Machine-learning estimates, not calculations

Q: What does ML-HSE give for F on O's site next to interstitial Cr in HfZrO4 (Pc) (an ordered alloy)?
A: The binding energy Eb for neutral defects (positive means attraction) is 0.8 eV.